Surrogate-model predictions

Q: What does estimated r2SCAN+rVV10 give for hexagonal Zr(10-10) on tetragonal CuAlSe2(101) (remark: this method failed a lab check: work of separation)?
A: The work of separation W_sep is 2.3 J/m2.

Task: estimate the estimated r2SCAN+rVV10 result for L10 NbIr(110) on trigonal La2O2Se(01-11) (remark: this method failed a lab check: work of separation).
Answer: work of separation W_sep 1.9 J/m2